Estimated by a model fitted to DFT

[ML-HSE06] 4H-SiC, nearest-neighbor pair of an Al_Si substitution and substitutional Al on the Si sublattice (remark: shallow levels aren't counted): ε(-1/-2) referenced to the valence band edge = 0.83 eV
[ML-estimated HSE06] wurtzite AlN in P63mc, As_N-Si_Al pair: binding energy (positive if they attract) (As_N(0) + Si_Al(+1) → As_N–Si_Al(+1)) = 0.35 eV
[estimated r2SCAN] GeO2, -4 state of the Fe_Ge–V_Ge complex, rutile: rate-limiting migration barrier = 2.64 eV
[ML-predicted HSE06] tetragonal SrTiO3 in I4/mcm, single Al atom replacing Ti directly beside the Be interstitial (remark: shallow levels aren't counted): ε(+2/+1) referenced to the valence band edge = 0.36 eV
[ML-HSE06] bulk hexagonal BN, interstitial Co next to interstitial F: defect-pair binding energy for Co_i(+1) + F_i(-1) → Co_i–F_i(0) = 1.71 eV
[estimated HSE06] Hf0.5Zr0.5O2 in hafnia's polar orthorhombic form, with Hf and Zr in alternate (001) planes, interstitial Zr immediately neighbouring the O vacancy: complex binding energy for total charge 0 = 1.6 eV
[ML-predicted HSE06] hexagonal La2O3 in P-3m1, Ga on La's site next to Se on O's site: energy released by the reaction Ga_La(0) + Se_O(+8) → Ga_La–Se_O(+8) = 1.63 eV
[surrogate HSE06] silicon, Sn on Si's site next to interstitial Fe: energy lowering upon pairing, Sn_Si(0) + Fe_i(0) → Sn_Si–Fe_i(0) = -0.01 eV
[ML-r2SCAN] α-quartz SiO2, +2 state of Pd interstitial: long-range migration barrier = 0.54 eV
[ML-predicted HSE06] monoclinic HfO2, Cr interstitial with the Ti_Hf substitutional defect as its nearest neighbour (remark: shallow levels aren't counted): transition level above valence band (+1/0) = 3.31 eV
[ML-predicted HSE06] diamond (C), first-neighbour pair formed by substitutional As on the C site and Na occupying one C site: stabilization energy of the pair in As_C(+1) + Na_C(-3) → As_C–Na_C(-2) = 3.62 eV
[surrogate HSE06] 2H-MoS2, nearest-neighbor pair of Si substituting for S and C in place of one S atom (remark: shallow levels aren't counted): transition level for 0/-1 relative to the VBM = 0.87 eV
[ML-predicted HSE06] CuAu-type InGaAs2, Na-on-In substitution in the first coordination shell of Be substituting for Ga, an ordered alloy (remark: shallow levels aren't counted): energy of the -2/-3 transition above the valence band top = 0.62 eV
[ML-HSE06] anatase TiO2, complex of lithium replacing a titanium atom and substitutional zinc on the titanium sublattice (remark: shallow levels aren't counted): ε(0/-1) referenced to the valence band edge = 1.17 eV
[estimated r2SCAN] bulk 2H-WSe2, interstitial Cr atom carrying total charge +1: kinetic barrier to long-range diffusion = 0.94 eV
[surrogate r2SCAN] Ni in Fm-3m, As migration by the vacancy mechanism, fcc, on Ni's site, paired with a vacancy of Ni: migration barrier = 1.23 eV
[ML-HSE06] zinc-blende AlAs, nearest-neighbor pair of interstitial sodium and an extra, interstitial cobalt atom: neutral complex dissociation energy = 0.22 eV
[ML-estimated HSE06] ZrSiO4 in I41/amd, 0 state of Ge on interstitial sites, zircon-type: activation energy for migration = 0.39 eV
[ML-r2SCAN] fcc Ag, Zr_Ag-V_Ag pair: activation energy for migration = 0.72 eV
[estimated HSE06] zinc-blende GaAs, single Nb atom replacing Ga adjacent to Si at a site normally held by As: binding energy (attraction positive) for Nb_Ga(0) + Si_As(-1) → Nb_Ga–Si_As(-1) = 0.07 eV
[estimated HSE06] zinc-blende ZnSe, Fe_Zn-Te_Se complex: energy lowering upon pairing, Fe_Zn(0) + Te_Se(0) → Fe_Zn–Te_Se(0) = 0.22 eV
[ML-predicted r2SCAN] GaN, interstitially diffusing Ti in charge state 0, wurtzite: migration barrier = 1.8 eV
[ML-estimated HSE06] rhombohedral LaAlO3, Na occupying one Al site immediately neighbouring the Hf_Al substitutional defect: association energy for Hf_Al(+1) + Na_Al(+2) → Hf_Al–Na_Al(+3) = -0.12 eV
[surrogate r2SCAN] wurtzite BeO, +1 state of As(O) diffusing via V(O): migration barrier = 3.52 eV